Surrogate-model predictions

When a barium-on-gallium substitution paired with an iron interstitial defect (Ba_Ga–Fe_i) in zinc-blende GaP is calculated with surrogate HSE06, the E_b for (Ba_Ga–Fe_i)^{-1} from Ba_Ga^{-1} + Fe_i^{0} (positive if bound) is 0.27 eV.

When a molybdenum-on-calcium substitution paired with a fluorine vacancy defect (Mo_Ca–Vac_F) in fluorite CaF2 is calculated with estimated HSE06, the E_b for (Mo_Ca–Vac_F)^{+2} from Mo_Ca^{+1} + Vac_F^{+1} (positive if bound) is -0.35 eV.

We ran estimated HSE06 on a magnesium-on-silicon substitution paired with a tin-on-silicon substitution (Mg_Si–Sn_Si) in β-Si3N4 and found that its E_b for neutral pair from neutral constituents (positive if bound) is 0.33 eV.

When a beryllium-on-gallium substitution paired with a silicon-on-oxygen substitution (Be_Ga–Si_O) in monoclinic Ga2O3 is calculated with estimated HSE06 (remark: shallow levels aren't counted), the trap level E_t − E_v (+3/+5) is 1.57 eV.

We ran ML-predicted HSE06 on a magnesium-on-silicon substitution paired with a hydrogen interstitial defect (Mg_Si–H_i) in zinc-blende SiGe (ordered mixed crystal) and found that its E_b for (Mg_Si–H_i)^{0} from Mg_Si^{-1} + H_i^{+1} (positive if bound) is 1.03 eV.

When diffusion of interstitial tellurium in monoclinic HfO2 (P21/c) (q = 0) is calculated with ML-HSE06, the migration barrier is 1.94 eV.

We ran ML-HSE06 on Sc on Si's site next to interstitial Ni in 4H-SiC (P63mc) (remark: shallow levels aren't counted) and found that its trap level E_t − E_v (-1/0) is 1.69 eV.

When S on N's site next to a vacancy of N in Si2N2O (Cmc21) is calculated with estimated HSE06 (remark: shallow levels aren't counted), the trap level E_t − E_v (-2/-1) is 5.78 eV.

When a titanium-on-zinc substitution paired with a beryllium interstitial defect (Ti_Zn–Be_i) in cubic ZnTe is calculated with surrogate HSE06, the E_b for (Ti_Zn–Be_i)^{+2} from Ti_Zn^{0} + Be_i^{+2} (positive if bound) is 0.41 eV.

We ran ML-HSE06 on vacancy-assisted diffusion of substitutional aluminum on indium sites in zinc-blende InP (F-43m) (q = -3) and found that its migration barrier is 2.35 eV.

When a vacancy of N next to interstitial C in wurtzite GaN (P63mc) is calculated with ML-HSE06 (remark: shallow levels aren't counted), the trap level E_t − E_v (0/+1) is 2.32 eV.

We ran ML-estimated HSE06 on a boron-on-beryllium substitution paired with a gallium-on-oxygen substitution (B_Be–Ga_O) in wurtzite BeO (P63mc) (remark: shallow levels aren't counted) and found that its trap level E_t − E_v (-6/-4) is 9.31 eV.

When vacancy-assisted diffusion of substitutional silicon on tellurium sites in zinc-blende CdTe (F-43m) (q = -2) is calculated with surrogate HSE06, the migration barrier is 1.82 eV.

When substitutional chlorine paired with a sodium interstitial defect (Cl_Ge–Na_i) in diamond-cubic Ge is calculated with ML-HSE06 (remark: shallow levels aren't counted), the trap depth E_c − E_t (0/+1) is 0.34 eV.

We ran ML-estimated HSE06 on a carbon-on-gallium substitution paired with an antimony vacancy defect (C_Ga–Vac_Sb) in zinc-blende GaSb (remark: shallow levels aren't counted) and found that its trap level E_t − E_v (+1/+2) is 0.13 eV.

We ran ML-estimated HSE06 on substitutional palladium paired with a silicon self-interstitial (Pd_Si–Si_i) in diamond cubic Si and found that its E_b for (Pd_Si–Si_i)^{-1} from Pd_Si^{-1} + Si_i^{0} (positive if bound) is 2.36 eV.